- amorphous silicon zirconium tantalum oxynitride (Si$_{0.67}$Zr$_{0.18}$Ta$_{0.15}$O$_{1.923}$N$_{0.101}$): ML-r2SCAN with HSE06's shift (remark: a learned potential made the glass; this method failed a lab check) estimated optical band gap (Tauc) 4.95 eV
- amorphous In$_{0.67}$Mg$_{0.12}$W$_{0.11}$Ga$_{0.1}$O$_{x}$: ML-r2SCAN with HSE06's shift (remark: a learned potential made the glass; this method failed a lab check) estimated optical band gap (Tauc) 3.05 eV